Task: estimate the ML-r²SCAN result for orthorhombic Mn$_{6}$FeCo$_{5}$Ge$_{2}$ [Pmc2$_{1}$].
Answer: ΔH$_{f}$ -0.15 eV atom⁻¹

Task: estimate the ML-r²SCAN result for the (10-1) surface of Co2MgTeO6 [P-1].
Answer: VBM depth below vacuum 5.07 eV

Q: What does ML-r²SCAN give for the CaAl$_{2}$–InAlP$_{2}$(001) interface?
A: The γ$_{int}$ is -0.25 J/m².

Task: estimate the ML-r2SCAN+rVV10 result for 1L-SnSe contacted by Sb(01-12).
Answer: unrelaxed work of adhesion 0.46 J/m²

Task: estimate the ML-r²SCAN result for a crystalline Ni$_{3}$TaN$_{4}$ gate electrode on a-Al$_{2}$O$_{3}$ (remark: a learned potential made the glass; this method failed a lab check).
Answer: effective gate work function φ$_{m}$,eff 4.21 eV

Task: estimate the ML-r2SCAN+rVV10 result for orthorhombic La$_{2}$Al$_{3}$InAs$_{6}$ [Cmc2$_{1}$].
Answer: elastic shear modulus 34.8 GPa

Q: What does ML-r²SCAN give for orthorhombic Ba$_{2}$Nd$_{2}$B$_{2}$PoO$_{10}$ [Cmce]?
A: The ε$_{inf}$ is 4.09.

Q: What does ML-r2SCAN+rVV10 with HSE06 band edges give for 1L-α-In$_{2}$Se$_{3}$ (octahedral In down) contacted by VN(100) (remark: this method failed a lab check)?
A: The electron injection barrier is -0.50 eV.

Task: estimate the ML-r2SCAN+rVV10 result for MnC4H2N8·6H2O [No. 2].
Answer: average electron effective mass 7.4 mₑ

Task: estimate the ML-r2SCAN+rVV10 result for Pnma TlAgTe(100) on Fm-3m Rb2SnCl6(110) (remark: this method failed a lab check).
Answer: work of separation W$_{sep}$ 0.26 J/m²

Task: estimate the ML-r2SCAN0 result for SrAc2O4 [Pccn].
Answer: ε$_{inf}$ 3.52

Task: estimate the ML-r2SCAN with HSE06's shift result for amorphous Ge$_{31}$S$_{21}$Se$_{48}$ (remark: a learned potential made the glass; this method failed a lab check).
Answer: predicted E$_{Tauc}$ 1.75 eV

Task: estimate the ML-r2SCAN+rVV10 result for rhombohedral TlCo$_{3}$S$_{3}$ [R-3].
Answer: compression modulus 50.7 GPa

Q: What does ML-r²SCAN give for PtBi2 on AlGaAs2(110)?
A: The γ$_{int}$ is 0.81 J/m².

Task: estimate the ML-r2SCAN+rVV10 result for 1L-BiOBr contacted by graphite.
Answer: unrelaxed work of adhesion 0.26 J/m²

Task: estimate the ML-r2SCAN+rVV10 with HSE06 band edges result for BaMg$_{2}$As$_{2}$(0001) grown on InP(110).
Answer: hole barrier from BaMg$_{2}$As$_{2}$ into InP 0.10 eV

Task: estimate the ML-HSE06 result for antisite Ba on the Mg sublattice in monoclinic Ba$_{2}$MgSb$_{2}$O$_{8}$ [C2/m] (remark: further charges may be stable).
Answer: (0/+1) defect level above the top of the valence band 0.93 eV

Q: What does an ML model of a learned potential give for amorphous Si55Al32Y13 oxide?
A: The density is 2.76 g/cm³.

Q: What does ML-r²SCAN give for Lu3ScO6 [R-3]?
A: The average electron effective mass is 0.49 mₑ.

Q: What does ML-r2SCAN with HSE06 band edges give for Nd on Cd's site in Cd2(SO4)(OH)2 [C2/c] (remark: further charges may be stable; 4f levels left out)?
A: The (0/+1) defect level above the top of the valence band is 4.32 eV.

Q: What does ML-r²SCAN give for the (201) surface of Ho2Pd2Pb [P4/mbm]?
A: The E$_{ads}$(H) from r2SCAN is -0.55 eV.

Task: estimate the ML-r²SCAN result for orthorhombic NaBeLa$_{3}$O$_{6}$ [Pna2$_{1}$] (remark: without LO-TO splitting).
Answer: highest optical phonon frequency at Γ 787 cm-1

Q: What does ML-r²SCAN give for Ti5Mn4Al [P4/mmm]?
A: The r2SCAN plasma frequency is 3.36 eV.

Q: What does an ML model of a learned potential give for amorphous Ge$_{0.54}$Sr$_{0.25}$La$_{0.21}$O$_{1.136}$N$_{0.339}$?
A: The density is 4.67 g/cm³.

Task: estimate the ML-r²SCAN result for tetragonal B$_{9}$Sb$_{3}$Te$_{2}$Rh$_{4}$ [I4mm].
Answer: elastic shear modulus 67 GPa

Q: What does ML-r²SCAN give for tetragonal La$_{2}$HgBaTe$_{4}$ [I-42m]?
A: The directionally averaged lattice thermal conductivity κ$_{l}$ at 300 K for a monoisotopic composition (Peierls–Boltzmann equation, r2SCAN) is 0.73 W/m·K.

Task: estimate the ML-r²SCAN result for a neutral O-site vacancy in orthorhombic Sr$_{4}$Ga$_{2}$O$_{7}$ [Imm2] (O-rich).
Answer: energy of formation 4.31 eV

Task: estimate the ML-r²SCAN result for tetragonal Zr$_{4}$TiZn [P4/mmm].
Answer: predicted E$_{gap}$ 0.00 eV

Task: estimate the ML-r2SCAN+rVV10 result for CICl2F3 [Cmce].
Answer: effective hole mass 2.44 mₑ

Q: What does ML-r2SCAN+rVV10 give for P63/mmc Nd(0001) on P6222 CrSi2(10-10) (remark: this method failed a lab check)?
A: The work of separation W$_{sep}$ is 3.26 J/m².

Task: estimate the ML-r²SCAN result for a neutral missing iron atom (v_Fe) in CoFeGe2 [Cmmm] (Fe-rich conditions).
Answer: energy of formation 0.59 eV

Task: estimate the ML-r2SCAN+U result for triclinic Mg(AlO)$_{2}$(PO$_{4}$)$_{2}$ [P1] (at 300 K).
Answer: phonon thermal conductivity of the isotopically pure crystal 3.3 W/m·K